Machine-learning estimates, not calculations

Co2FeAl(100) [Fm-3m]/tantalum arsenide (001) [I4_1md] was studied in surrogate r2SCAN+rVV10, where its work of separation equals 4.8 J/m². Within surrogate r2SCAN+rVV10, R-3c Ni3C(01-12) on Pnnm RuP2(010) (remark: this method failed a lab check: work of separation) is found to have a work of separation of 3.5 J/m². Within surrogate r2SCAN+rVV10, Fm-3m Al(110) on I4/mcm Ta2B(101) is found to have a work of separation of 4 J/m². Ti2AlC(0001) [P6_3/mmc]/silicon nitride (10-10) [P6_3/m] was studied in surrogate r2SCAN+rVV10 (remark: this method failed a lab check: work of separation), where its work of separation equals 4.2 J/m². Within surrogate r2SCAN+rVV10, P-6m2 TaN(11-20) on P63mc ZnO(11-20) (remark: this method failed a lab check: work of separation) is found to have a work of separation of 2.7 J/m². Within surrogate r2SCAN+rVV10, P4/mbm YB4(110) on Pm-3m NbIr3(100) is found to have a work of separation of 4.4 J/m². Within surrogate r2SCAN+rVV10, molybdenum phosphide (10-10) [P-6m2]/MgAu(111) [Pm-3m] is found to have a work of separation of 1.8 J/m². trinickel silicide (100) [Pm-3m]/SRO(010) [Pnma] was studied in surrogate r2SCAN+rVV10, where its work of separation equals 3.6 J/m². Fd-3m C(111) on F-43m AlP(110) was studied in surrogate r2SCAN+rVV10, where its work of separation equals 3.1 J/m². SrGa4O7(100) [C2/c]/zinc fluoride (101) [P4_2/mnm] was studied in surrogate r2SCAN+rVV10, where its work of separation equals 1.5 J/m². rhodium monotelluride (10-11) [P6_3/mmc]/dicobalt boride (211) [I4/mcm] was studied in surrogate r2SCAN+rVV10, where its work of separation equals 3.1 J/m². LaCuO2(01-12) [R-3m]/calcium hydride (011) [Pnma] was studied in surrogate r2SCAN+rVV10, where its work of separation equals 1.2 J/m². V3B2(110) [P4/mbm]/silver bromide (100) [Fm-3m] was studied in surrogate r2SCAN+rVV10 (remark: this method failed a lab check: work of separation), where its work of separation equals 2.4 J/m². Within surrogate r2SCAN+rVV10, Cmcm YGe(001) on Cmcm YSi(010) is found to have a work of separation of 1.8 J/m². Cu6Sn5(001) [C2/c]/HfRu(100) [Pm-3m] was studied in surrogate r2SCAN+rVV10, where its work of separation equals 3.8 J/m². Within surrogate r2SCAN+rVV10, aluminum(100) [Fm-3m]/zinc germanium arsenide (100) [I-42d] (remark: this method failed a lab check: work of separation) is found to have a work of separation of 1.3 J/m².